Values estimated by a neural network for known or invented materials (not first-principles results)

monoclinic Nb2Ag5ClO7 (space group C2/c)
functional: ML-DFT-r2SCAN
remark: without LO-TO splitting
highest optical phonon frequency at Γ: 793 cm^-1

triclinic Sr2LaScO5 (space group P1)
functional: ML-DFT-r2SCAN
shear modulus: 52 GPa

rhombohedral Ta10VZnIr2 (space group R-3c)
functional: ML-DFT-r2SCAN
ωp: 2.84 eV

RaCaOsO6 (space group P312)
functional: ML-DFT-HSE06
optical permittivity ε_opt: 4.23

(Zr,Mg)Ox-inserted amorphous SiO2/HfO2 (inserted cations: 75% Zr, 25% Mg)
functional: ML-DFT-r2SCAN
remark: a learned potential made the glass; this method failed a lab check; the HfO2 is largely crystalline
ΔVth: -0.137 V

RuMo8S15 (space group Cm)
functional: ML-DFT-r2SCAN
shear modulus: 37.4 GPa

MgMoN2 (space group P63/mmc)
functional: ML-DFT-r2SCAN
average LTC at 300 K excluding isotope scattering, from r2SCAN Boltzmann transport calculations: 70 W/m·K

La3B5O12 (space group Pmna), interstitial O, in the growth that favours it most
functional: ML-r²SCAN with HSE06 band edges
remark: further charges may be stable
defect formation energy at mid-gap: 1.72 eV

tetragonal Li2CaPaS4 (space group I-4m2)
functional: ML-DFT-r2SCAN
estimated electronic band gap: 0.29 eV

glassy Ge30As31P8Te31
functional: ML-DFT-r2SCAN
remark: a learned potential made the glass
static k value: 22.9

orthorhombic Ag3ReO4Te (space group P212121)
functional: ML-DFT-r2SCAN
remark: without LO-TO splitting
highest optical phonon frequency at Γ: 936 cm^-1

monoclinic ZnIn2SeS3 (space group P2/m)
functional: ML-DFT-HSE06
estimated electronic band gap: 2.08 eV

crystalline W3Y in contact with ZrO2, interfacial oxygen 2 nm⁻²
functional: ML-DFT-r2SCAN
remark: a learned potential made the glass; this method failed a lab check
effective metal work function: 3.61 eV

triclinic Mg8V5O16 (space group P-1)
functional: ML-r²SCAN+U
average electron effective mass: 12.1 mₑ

monoclinic Pb3Sb2O6 (space group C2/m)
functional: ML-r²SCAN+rVV10
average electron effective mass: 0.49 mₑ

Mn9Fe3As16 (space group Cmme), (201) surface
functional: ML-r²SCAN+rVV10
vacuum work function: 4.81 eV

trigonal Cu3ZrTeI5 (space group P31)
functional: ML-r²SCAN+rVV10
average electron effective mass: 1.61 mₑ

triclinic potassium tetrafluoroaluminate (KAlF4) (space group P-1)
functional: ML-r²SCAN+U
remark: without LO-TO splitting
highest optical phonon frequency at Γ: 696 cm^-1

magnesium in silver at 700 K
functional: ML-DFT-r2SCAN
Gibbs energy of GB segregation: -0.13 eV

Zn0.5Cd0.5Se/Zn0.6875Cd0.3125S0.375Te0.625 on In0.375Al0.625As(001)
functional: ML-HSE06+SOC
remark: this method failed a lab check
ΔEc (Zn0.6875Cd0.3125S0.375Te0.625 relative to Zn0.5Cd0.5Se): 0.47 eV

monoclinic Ac2CoHfO6 (space group P21/c)
functional: ML-HSE06, on the structure from r²SCAN+U
optical permittivity ε_opt: 4.34

cubic ordered Zr0.75Ti0.25N (space group Pm-3m), nitrogen vacancy diffusion, path: the easiest
functional: ML-r²SCAN on a learned potential's paths
migration energy barrier: 2.67 eV

glassy (SiO2)0.897(SrO)0.072(Y2O3)0.031
functional: ML-DFT-HSE06
remark: a learned potential made the glass
estimated band gap including tail states: 5.81 eV

Pt2InTe3 (space group P-3m1)
functional: ML-r²SCAN, from the Fermi surface
mean free-carrier plasma frequency ωpl: 3.16 eV

TiAl(101) in contact with YB2(10−11) (aluminium diboride type)
functional: ML-r²SCAN+rVV10
remark: this method failed a lab check
work of separation: 2.88 J m-2

orthorhombic DyMgAlO4 (space group Pnma)
functional: ML-DFT-HSE06
optical permittivity ε_opt: 3.23

rhombohedral NaTi2TaSi2O2(0001) (space group R-3m)
functional: ML-DFT-r2SCAN
vacuum work function: 1.97 eV

glassy (SiO2)0.77(HfO2)0.12(TiO2)0.11
functional: ML-DFT-r2SCAN
remark: a learned potential made the glass
static k value: 5.44

trigonal AcBiOF4 (space group P3m1)
functional: ML-r²SCAN+U
remark: without LO-TO splitting
highest optical phonon frequency at Γ: 514 cm^-1

KDyS2(0001)/MoSe2(0001)
functional: ML-r²SCAN+rVV10 with HSE06 band edges
remark: 4f levels left out
ΔEv (KDyS2 relative to MoSe2): 0.86 eV

CdSbAs (space group Pna21), (100) surface
functional: ML-DFT-r2SCAN
ionization potential: 4.65 eV

triclinic K8Ag8Bi7YCl40(112) (space group P-1)
functional: ML-DFT-r2SCAN
ionization potential: 6.38 eV